| Crystal | Symmetry | Functional | Remark | Lower limit of lattice thermal conductivity [W/m-K] |
|---|---|---|---|---|
| MgLiYF6 | P-31c | ML-r²SCAN+U | - | 1.42 |
| Ag3Zr2Sc3 | Immm | ML-r2SCAN meta-GGA | probably metallic, and in good metals electrons carry most of the heat | 0.650 |
| Mn3Sc3Eu4SrO22 | Pm | ML-r²SCAN+U | - | 1.45 |
| LiLa3SiS7 | P63 | ML-r2SCAN meta-GGA | - | 0.759 |
| CrMn2SrBa2GeO10 | P-3m1 | ML-r²SCAN+U | - | 1.51 |
| Ga6Zr2Sc | P6/mmm | ML-r2SCAN meta-GGA | probably metallic, and in good metals electrons carry most of the heat | 0.96 |
| Ag3Eu2S2BrF3 | F-43m | ML-r2SCAN meta-GGA | probably metallic, and in good metals electrons carry most of the heat | 0.577 |
| AlAgBa2 | Amm2 | ML-r2SCAN meta-GGA | probably metallic, and in good metals electrons carry most of the heat | 0.255 |
| GaRuHf | Ima2 | ML-r2SCAN meta-GGA | probably metallic, and in good metals electrons carry most of the heat | 0.91 |
| MgIr6Pt2Rh2 | C2/m | ML-r2SCAN meta-GGA | probably metallic, and in good metals electrons carry most of the heat | 1.01 |
| Pd3O4 | Fd-3m | ML-r2SCAN meta-GGA | probably metallic, and in good metals electrons carry most of the heat | 1.08 |
| Ba3RhAs3 | Cmme | ML-r2SCAN meta-GGA | probably metallic, and in good metals electrons carry most of the heat | 0.405 |
| CdCuSm | P-62m | ML-r2SCAN meta-GGA | probably metallic, and in good metals electrons carry most of the heat | 0.514 |
| CrTaHf | Imma | ML-r2SCAN meta-GGA | probably metallic, and in good metals electrons carry most of the heat | 0.638 |
| hafnium indium carbide | R-3m | ML-r2SCAN meta-GGA | probably metallic, and in good metals electrons carry most of the heat | 0.86 |
| La4Ge5Si2 | P2/m | ML-r2SCAN meta-GGA | probably metallic, and in good metals electrons carry most of the heat | 0.657 |